- Rb3Sc2I9 [R-3c]: ML-r2SCAN+rVV10 m*h,∥c 1.2 m₀
- LaSnO3 [R3c]: ML-r2SCAN m*h,∥c 1.0 m₀
- HoAl3P4Se4S12 [P-42c]: ML-r2SCAN+rVV10 m*h,∥c 2.5 m₀
- BaNd2CoTe5 [I4/mcm]: ML-r2SCAN m*h,∥c 0.8 m₀
- YBiOSe2 [P4/nmm]: ML-r2SCAN+rVV10 m*h,∥c 14 m₀
- BRb3RhO6 [R-3c]: ML-r2SCAN m*h,∥c 12 m₀
- CoIn2Te4 [I-42m]: ML-r2SCAN+rVV10 m*h,∥c 1.2 m₀
- Ca4(CN2)N2 [Pnma]: ML-r2SCAN m*h,∥c 7 m₀
- Na2MnBr2Cl4 [I4/mmm]: ML-r2SCAN+U+rVV10 m*h,∥c 1.2 m₀
- ordered Cs0.5K0.5NaFeAt5 [P1]: ML-r2SCAN+U+rVV10 m*h,∥c 2.8 m₀
- Li8Y3Cr9Ag4Se6S18 [P2_1/c]: ML-r2SCAN m*h,∥c 1.7 m₀
- Cd2P2Se6 [R-3]: ML-r2SCAN+rVV10 m*h,∥c 2.2 m₀
- CaPdO3 [Cmcm]: ML-r2SCAN m*h,∥c 1.8 m₀
- KTaO2 [P63/mmc]: ML-r2SCAN m*h,∥c 1.1 m₀
- K4RbLu2TlCl12 [Pna21]: ML-r2SCAN+rVV10 m*h,∥c 5 m₀
- SrBa2(PO4)2 [R-3m]: ML-r2SCAN m*h,∥c 4 m₀
- SrNiMgP2 [Cmc2_1]: ML-r2SCAN+rVV10 m*h,∥c 0.9 m₀
- Li2MgSiS4 [Pmn2_1]: ML-r2SCAN m*h,∥c 2.6 m₀
- Tl2SnTe3O12 [R-3m]: ML-r2SCAN m*h,∥c 2.2 m₀
- Cs4OI2 [I4/mmm]: ML-r2SCAN m*h,∥c 9 m₀
- Rb12Zn6Si2Sn5Ge13 [C2/c]: ML-r2SCAN m*h,∥c 1.1 m₀
- K2NiCl3Br [Immm]: ML-r2SCAN+rVV10 m*h,∥c 7 m₀
- SrVO3Cl [Pnma]: ML-r2SCAN m*h,∥c 6 m₀
- Ba3(LaO3)2 [R-3c]: ML-r2SCAN m*h,∥c 2.0 m₀
- SnSiSe3 [Cc]: ML-r2SCAN m*h,∥c 0.8 m₀
- C5H8N10 [P2_1]: ML-r2SCAN m*h,∥c 10 m₀
- Al4SiO8 [P2_1]: ML-r2SCAN+rVV10 m*h,∥c 6 m₀
- CaMo2PtO8 [I-4]: ML-r2SCAN m*h,∥c 11 m₀
- Ca2Br3F [Pmc2_1]: ML-r2SCAN m*h,∥c 3 m₀
- NaIO4 [P-3m1]: ML-r2SCAN m*h,∥c 11 m₀
- Cs3YGa4Te8 [C222]: ML-r2SCAN+rVV10 m*h,∥c 1.1 m₀
- CdZnSe2 [Pmn21]: ML-r2SCAN m*h,∥c 1.4 m₀